Rough figures, taken from calculations and perturbed at random

formula	space group	system	theory	remark	result
polar orthorhombic HfO2	Pca21	Zr replacing a Hf atom paired with a H interstitial	approximate HSE06	-	thermodynamic charge transition level (+1/-1) from the valence band 3.94 eV
monoclinic ZrO2	P21/c	Al_Zr-Mg_Zr complex	approximate HSE06	the host may rearrange around Al_Zr–Mg_Zr(+2); the host may rearrange around Al_Zr–Mg_Zr(+1)	transition level above valence band (+2/+1) 0.17 eV
wurtzite GaN	P63mc	Be substituting for Ga next to a Ga vacancy	approximate HSE06	Be_Ga–v_Ga(+1) can rearrange into a lower defect; the host may rearrange around Be_Ga–v_Ga(+1); Be_Ga–v_Ga(0) can rearrange into a lower defect; Be_Ga–v_Ga can rearrange into a lower defect	transition level for +1/0 relative to the VBM 0.46 eV